# Neural-network predictions (not simulated directly)

Ag with Li in solid solution (850 K)
functional: ML-r2SCAN
grain-boundary segregation free energy ΔG_seg: -0.08 eV

K2FeV2O7 (space group P-421m), (110) surface
functional: ML-RPBE
E_ads(N) from RPBE: 1.69 eV

monoclinic Na2MgGe5O12 (space group P2/c, no. 13), Na_Mg center
functional: ML-r²SCAN with HSE06 band edges
remark: further charges may be stable
(0/−) defect level above the top of the valence band: 1.52 eV

rhombohedral Gd2Se3S (space group R-3m, no. 166), interstitial Se (Se_i) diffusion, path: the easiest
functional: ML-HSE06 on a learned potential's paths
barrier height for migration: 0.46 eV